Estimates, from a fitted model

# ML-estimated band gap [eV]; ML-estimated bulk modulus B [GPa]; ML-estimated thermal conductivity κ [W/(m K)]
Sc1.8Tm0.2O3, 6.00 186 7.4
Ba₀.₉₅Sr₀.₀₅LiBO₃, 6.11 72 2.14
AlCaCsF₆, 10.71 45.2 1.75
CaLiRe₃O₁₂, 3.87 36.3 1.80
Cu₀.₂₉₇Ag₀.₇₃₆In₁.₀₁₁Te₁.₄₅₆O₀.₅, 0.84 41.9 0.65
AsCl₂.₇Br₀.₃, 4.16 8.4 0.74
SmMgAs₀.₅P₀.₅O, 1.99 90 3.39
Mg₃Tl₂Te₄, 1.84 24.4 0.76
Bi₅Li₂Rb₃O₁₀, 2.81 30.2 1.02
ZnSnHgS4, 2.24 40.0 1.08
Yb2Mg7Cr3Ag3Se16, 1.04 60 0.93
Cd₃Te₂Cl₂, 2.57 30.1 0.64
B₀.₉₉Ga₀.₀₁, 1.88 203 40.5
Tl₄PbSe₂.₆S₀.₄, 0.50 27.0 0.415
Eu₀.₉₇Sn₀.₀₃B₂S₄, 2.35 43.1 2.58
Ge₀.₇₄Sn₀.₂₆Te, 0.52 33.7 1.12
CsSiTe₃Pd, 0.89 17.9 0.73
GaMg₃O₄F, 6.27 138 7.2
KEuS1.95Te0.05 (R-3m), 1.78 41.2 2.24
ScAgP₁.₉₂Si₀.₀₈Se₆, 1.59 32.3 2.28
CrPS₁.₂Se₂.₈, 1.15 29.2 3.05
Ba2TlCu3Se5 (C2/m), 0.72 41.4 0.51
ZnS₀.₉₇Se₀.₀₃, 3.55 76 12.1
In₇AlP₈, 1.67 71 12.0